* Zn3Se2S (Cc), temperature: 300: ML-r²SCAN r2SCAN-BTE orientationally averaged lattice thermal conductivity at 300 K in the isotopically pure limit 15.9 W m-1 K-1
* Li3La5O10H2 (P4_12_12): ML-r²SCAN r2SCAN-BTE orientationally averaged lattice thermal conductivity at 300 K in the isotopically pure limit 1.92 W m-1 K-1
* cesium lithium sulfide CsLiS (Pnma), calculated at 300 K: ML-r²SCAN isotopically pure lattice thermal conductivity 1.14 W m-1 K-1
* Sc2SnTe4 (C2/m): ML-r²SCAN+rVV10 r2SCAN-BTE orientationally averaged lattice thermal conductivity at 300 K in the isotopically pure limit 1.33 W m-1 K-1
* cesium calcium germanide Cs2CaGe (P-42c), temperature: 300: ML-r²SCAN r2SCAN-BTE orientationally averaged lattice thermal conductivity at 300 K in the isotopically pure limit 0.44 W m-1 K-1
* lithium phosphide Li3P11 (Cm): ML-r²SCAN+rVV10 r2SCAN-BTE orientationally averaged lattice thermal conductivity at 300 K in the isotopically pure limit 1.87 W m-1 K-1
* HfCuKSe2S (Cmcm), temperature: 300: ML-r²SCAN+rVV10 r2SCAN-BTE orientationally averaged lattice thermal conductivity at 300 K in the isotopically pure limit 2.33 W m-1 K-1
* Bi3SnTa6Gd3Ca12O38 (P31m), temperature: 300: ML-r²SCAN r2SCAN-BTE orientationally averaged lattice thermal conductivity at 300 K in the isotopically pure limit 1.93 W m-1 K-1